Machine-learning estimates, not calculations

Formula  Functional  Remark  Ideal work of separation [J/m^2]
cubic NiAl(110) on top of cubic AgBr(110)  surrogate r2SCAN+rVV10  this method failed a lab check: work of separation  1.25
Fm-3m Cu(111) on Cmc21 Si2N2O(010)  surrogate r2SCAN+rVV10  this method failed a lab check: work of separation  1.72
hexagonal Ru(101̄0) on top of cubic LuS(100)  surrogate r2SCAN+rVV10  -  2.94
hexagonal NbAu₂(101̄1) on top of cubic SrMg(100)  surrogate r2SCAN+rVV10  -  2.64
orthorhombic Sr₂Ge(001) on top of trigonal Pr₂O₂S(011̄1)  surrogate r2SCAN+rVV10  -  0.67
tetragonal LuVO₄(100) on top of tetragonal BaTiO₃(100)  surrogate r2SCAN+rVV10  -  0.93
I4/mcm Ta5Si3(110) on Im-3m Mo(110)  surrogate r2SCAN+rVV10  -  5.27
cubic LaRh₂(110) on top of monoclinic SrAl₄O₇(001)  surrogate r2SCAN+rVV10  this method failed a lab check: work of separation  1.78
tetragonal Ti₄O₅(001) on top of tetragonal WSi₂(001)  surrogate r2SCAN+rVV10  -  2.65
cubic TiC(100) on top of orthorhombic YF₃(010)  surrogate r2SCAN+rVV10  this method failed a lab check: work of separation  0.44
rhombohedral In₆WO₁₂(0001) on top of rhombohedral CaGa₂As₂(101̄4)  surrogate r2SCAN+rVV10  -  0.9
Pb(111)/OsO₂(101) (rutile type) interface  surrogate r2SCAN+rVV10  this method has passed no lab check, and failed one on pairs that react  1.11